Estimates, from a fitted model

# ML-estimated thermal conductivity [W/mK]; ML-estimated formation enthalpy [eV/atom]; ML-estimated atomic volume [Å³ per atom]; ML-estimated Debye temperature [K]; ML-estimated Young's modulus E [GPa]
erbium scandium oxide Er3Sc13O24, 5.5, -3.95, 12.01, 605, 230
Bi0.0047Si0.0543Ge0.926Sn0.015, 8.3, 0.00, 22.8, 346, 107
Tl3SbSe3 (R3m), 0.318, -0.35, 29.5, 107, 17.2
rubidium bismuth sulfide Rb3BiS3, 0.63, -1.08, 33.6, 150, 21.5
potassium ruthenium selenide K2Ru2Se5, 3.09, -0.68, 24.8, 173, 36.1
Tb3MnBi5 intermetallic, 6.9, -0.72, 27.4, 147, 54
lithium silver gallium sulfide Li0.61Ag0.39GaS2, 1.74, -0.99, 20.5, 307, 60
HfS5, 5.1, -0.91, 22.2, 201, 37.1
KSbN2O6, 1.69, -0.88, 14.41, 270, 37.3
Cu3SnP7, 3.26, -0.16, 17.91, 387, 122
barium holmium niobium sulfide Ba2HoNbS6, 0.89, -1.97, 24.7, 270, 80
NaZnFe3Cl9, 1.11, -1.34, 22.8, 214, 27.1
erbium gallium oxide ErGaO3, 7.0, -3.14, 11.82, 486, 224
HoSbSe3, 0.80, -1.14, 26.3, 195, 49.4
tetragonal barium zinc fluoride Ba0.03Zn0.97F2 (P4_2/mnm), 5.7, -2.70, 11.77, 402, 95
AgBiTe1.95Se0.05, 0.53, -0.19, 29.5, 159, 48.3
Rb3VSe4 (I-43m), 0.71, -1.15, 34.3, 139, 16.5
zirconium cobalt arsenide ZrCoAs, 7.8, -0.93, 15.17, 440, 237
Ta0.67Nb0.33NO, 5.1, -2.05, 10.82, 515, 331
CuTiO3 (Pnma), 4.05, -2.30, 10.81, 461, 140
Mg2Ge0.22Si0.78, 4.06, -0.26, 21.4, 550, 108
YCu2Pb intermetallic, 28.9, -0.36, 18.81, 236, 91
B2CaO5Zn, 2.95, -2.72, 10.63, 488, 109
barium magnesium chloride Ba0.25Mg0.75Cl2, 1.25, -2.39, 24.8, 247, 33.0